Neural-network predictions for known or invented materials (not calculations)

Calculations on the (10-11) surface of Cu3Sb in P63/mmc with ML-r2SCAN+rVV10 yield a work function of 4.58 eV.
Calculations on a dilute Ge solute in Mn in Fm-3m with ML-DFT-r2SCAN yield a ΔH_sol (elemental solute reference) of -0.52 eV.
With ML-DFT-r2SCAN, we obtain for Ca2RhCu2 in P4/mbm a bulk modulus B_0 of 67 GPa.
Calculations on the AgNbO3/CaZr0.5Ti0.5O3 interface, coherently strained to (001)-oriented AgTa0.25Nb0.75O3 with an ML model of a dielectric-dependent hybrid + spin-orbit coupling (remark: this method failed a lab check) yield a valence band offset ΔE_v (positive if lower in CaZr0.5Ti0.5O3) of 1.08 eV.
Calculations on a (210)-oriented surface of cubic Tb2IrSi in Fm-3m, cubic with ML-DFT-r2SCAN yield a work function of 3.14 eV.
With ML-r2SCAN+rVV10 with HSE06 band edges, we obtain for the PdBi2/monolayer MoTe2 contact (remark: this method failed a lab check) a Schottky barrier height for electrons of 0.37 eV.
Calculations on the K0.5Ag0.5NbO3/CaZrO3 interface, coherently strained to (001)-oriented SrZr0.75Sn0.25O3 with an ML model of a dielectric-dependent hybrid + spin-orbit coupling (remark: this method failed a lab check) yield a conduction band offset ΔE_c (positive if lower in K0.5Ag0.5NbO3) of 2.57 eV.
With ML-HSE06 + spin-orbit coupling, we obtain for In0.0625Al0.0625Ga0.875As/MgS0.9375Se0.0625 on AlAs0.6875Sb0.3125(001) (remark: this method failed a lab check) a conduction band offset ΔE_c (positive if lower in In0.0625Al0.0625Ga0.875As) of 0.78 eV.
Calculations on Fm-3m CsH(110) on P63/mmc MoS2(0001) with ML-r2SCAN+rVV10 with HSE06 band edges yield a valence band offset ΔE_v (positive if lower in MoS2) of 0.86 eV.
With ML-DFT-HSE06, we obtain for interstitial P (P_i) in monoclinic Ba3Al2P4 in C2/c, monoclinic (remark: further charges may be stable) a (+/0) charge transition level above the VBM of 0.60 eV.
Calculations on amorphous Al53Si19Ti18Hf10 oxide with ML-r2SCAN+rVV10 (remark: a learned potential made the glass) yield a tensile modulus of 127 GPa.
With ML-DFT-r2SCAN, we obtain for cubic Cu2WTe4 in I-43m, cubic a hole eff. mass of 0.78 m_e.
With ML-DFT-HSE06, we obtain for tetragonal ordered ZnSe0.75S0.25 in I-42m, tetragonal a formation energy of -0.90 eV per atom.
Calculations on the PdGe(011)/OsSb2(010) interface with ML-r2SCAN+rVV10 (remark: this method failed a lab check) yield a work of interfacial separation of 1.54 J m-2.
With ML-r2SCAN+rVV10 with HSE06 band edges, we obtain for the CoSi2(111)/monolayer WSe2 contact (remark: this method failed a lab check) a Schottky barrier height for electrons of 1.49 eV.
Calculations on Rb migration by the vacancy mechanism in Rb2Re3S6 in C2/c (charge: 1, path: the easiest) with ML-r2SCAN on a learned potential's paths yield a migration barrier E_m of 0.60 eV.
Calculations on a (210)-oriented surface of orthorhombic CsCaSb in Pnma, orthorhombic (from the bulk band edges) with ML-DFT-r2SCAN yield an ionization potential of 3.57 eV.
Calculations on SbZr3Zn4 in R-3m with ML-DFT-r2SCAN yield a formation energy of -0.35 eV per atom.
Calculations on monoclinic C8H13I2NO in P21, monoclinic with ML-r2SCAN+rVV10 yield a bulk modulus B_0 of 10.3 GPa.
Calculations on Si0.96Sc0.04O1.1N0.59 glass with an ML model of a learned potential yield a mass density ρ_m of 2.62 g cm⁻³.
With ML-DFT-r2SCAN, we obtain for triclinic K4SiAg2SeS8 in P-1, triclinic a r2SCAN-calculated ε_inf of 4.26.
Calculations on the (001) surface of Cu3TaTe2S2 in Cmm2 with ML-r2SCAN+rVV10 yield a surface energy per unit area of 0.57 J m-2.
With ML-DFT-r2SCAN, we obtain for a (112)-oriented surface of orthorhombic Mo2AlB2 in Immm, orthorhombic a ΔE_N* (r2SCAN) of -1.36 eV.
With ML-r2SCAN+U, we obtain for triclinic CuCoAs2O7 in P1, triclinic (remark: without LO-TO splitting) a highest Γ-point phonon frequency of 899 1/cm.
Calculations on a WSe2(0001)/CuGaSe2(101) junction with ML-r2SCAN+rVV10 with HSE06 band edges yield a valence band offset ΔE_v (positive if lower in CuGaSe2) of 0.36 eV.
Calculations on the AlCa–a-HfO2 interface with ML-DFT-r2SCAN (remark: a learned potential made the glass) yield a work per unit area to separate the interface without relaxation of 2.47 J m-2.
With ML-r2SCAN+rVV10, we obtain for orthorhombic C8H6Br2O in Pmna, orthorhombic a conduction-band effective mass of 4.3 m_e.
With ML-DFT-r2SCAN, we obtain for orthorhombic Zr2IrAu in Amm2, orthorhombic a modulus of rigidity (G) of 47.9 GPa.
Calculations on tetragonal Zr3Mn2In in P4/mmm, tetragonal with ML-DFT-r2SCAN yield a formation energy of -0.17 eV per atom.
Calculations on the RhTe2/monolayer Bi2Se3 contact with ML-r2SCAN+rVV10 with HSE06 band edges (remark: this method failed a lab check) yield a Schottky barrier height for electrons of -0.38 eV.
Calculations on a (001)-oriented surface of monoclinic Hf4ZnSi4 in C2/m, monoclinic with ML-DFT-r2SCAN yield a surface energy per unit area of 1.65 J m-2.
Calculations on the AgNbO3/Ca0.5Pb0.5SnO3 interface, coherently strained to (001)-oriented CaZrO3 with an ML model of a dielectric-dependent hybrid + spin-orbit coupling (remark: this method failed a lab check) yield a conduction band offset ΔE_c (positive if lower in AgNbO3) of 1.09 eV.